1. Fe3Ge4Pb3O15 in Pmma: ML-r2SCAN+U+rVV10 magnetisation 0.002 T